Machine-learning estimates for materials that may not exist (not calculations)

- ZnSc6S4 [C2/m]: ML-r2SCAN bulk modulus B_0 86 GPa
- trigonal La2O3(01-11) on a SrSb2O6(10-11) substrate: ML-r²SCAN+rVV10 (remark: this method failed a lab check) W_sep 1.41 J m⁻²
- Zr2Al2Rh3Au(10-1) surface [Pm]: an ML model of the study of adsorption in HSE06+D4 (starting from r²SCAN's structures) O* adsorption energy ΔE_ads (hybrid DFT, HSE06+D4) -1.79 eV
- CeHICl [P6_3mc]: ML-r²SCAN+rVV10 predicted energy band gap 0.84 eV